A fitted model's guesses

formula & functional & remark & Schottky barrier height for electrons [eV] \\
\hline
Ba contact on ZnO (0001) & ML-r2SCAN with HSE06 band edges & this method failed a lab check & -0.7 \\